Surrogate-model predictions

formula, theory, remark, work of separation [J/m²]
Pbcn Mo2C(111) on Fm-3m Au(100), ML-estimated r2SCAN+rVV10, -, 3.25
Pm3̄m HfIr₃ (111)/Pm3̄m SrHg (110) interface, ML-estimated r2SCAN+rVV10, -, 2.5
Cmcm HfGe₂ (001)/P3̄m1 SrMg₂Bi₂ (101̄1) interface, ML-estimated r2SCAN+rVV10, this method failed a lab check: work of separation, 0.97
Fm3̄m Ni (110)/P6/mmm YCo₅ (0001) interface, ML-estimated r2SCAN+rVV10, -, 3.96
B-terminated AlB₂ (0001) covered by Re (0001), ML-estimated r2SCAN+rVV10, "this method has passed no lab check, and failed one on pairs that react", 4.33
Pbca HfO₂ (011)/R3̄ La₄Ti₃O₁₂ (0001) interface, ML-estimated r2SCAN+rVV10, -, 1.74
Fd-3m C(110) on Cmcm NaAlF4(010), ML-estimated r2SCAN+rVV10, -, 0.31
Pnma Ni₂Si (001)/Fm3̄m BaF₂ (110) interface, ML-estimated r2SCAN+rVV10, this method failed a lab check: work of separation, 0.7
I-42d CuInSe2(101) on I-42d CuGaSe2(101), ML-estimated r2SCAN+rVV10, -, 0.79
P63/mmc PdTe(10-10) on P63/m Ti3Se4(10-10), ML-estimated r2SCAN+rVV10, -, 1.07
Fm3̄m AcH₂ (111)/Pm3̄m Ni₃Si (110) interface, ML-estimated r2SCAN+rVV10, -, 2.99
Pbcn W2C(101) on P-421m BaSe3(100), ML-estimated r2SCAN+rVV10, this method failed a lab check: work of separation, 2.91